ML estimates for possibly hypothetical materials (not calculations):

formula  symmetry  system  functional  remark  result
CdS2  C2/c, No. 15  Cl substitutional on S (ClS)  ML-r2SCAN+rVV10 with HSE06 band edges  further charges may be stable  (+/0) thermodynamic transition level above the valence band edge 0.8 eV
GaPb in contact with a-ZrO2  -  -  ML-r2SCAN meta-GGA  a learned potential made the glass  unrelaxed work of separation 0.4 J/m2
amorphous 56SiO2–34.1MgO–9.9La2O3 (mol%)  -  -  an ML model of a learned potential  -  density 3.4 g/cm^3
ThPd3  Cmcm, No. 63  -  ML-r2SCAN, from the Fermi surface  -  mean free-carrier plasma frequency ωpl 3.8 eV
MgPdMoO6  P-31c, No. 163  -  ML-HSE06 hybrid DFT  -  ε_inf 6.1
CsNpTaHBr12  I-42m  -  ML-r2SCAN+rVV10  without LO-TO splitting  maximum zone-center phonon frequency (no LO-TO splitting) 763 cm^-1
Li5Ca3Ag2  P4/mbm, No. 127  -  ML-r2SCAN meta-GGA  -  bulk elastic modulus 23 GPa
Ba2PN3  Cmce, No. 64  -  ML-r2SCAN+rVV10  -  bulk elastic modulus 95 GPa
PdAu3H  P3m1  (0001) surface  ML-r2SCAN meta-GGA  -  surface energy σ 0.8 J/m2
FeIr7  Fm-3m, No. 225  -  ML-r2SCAN meta-GGA  without LO-TO splitting  maximum zone-center phonon frequency (no LO-TO splitting) 209 cm^-1
Ba2HfMgO6  Fm-3m, No. 225  -  ML-HSE06 hybrid DFT  -  predicted Eg 0.0 eV
amorphous 47.6Al2O3–38.7SnO2–13.7In2O3 (mol%)  -  -  ML-r2SCAN+rVV10  a learned potential made the glass  elastic modulus 144 GPa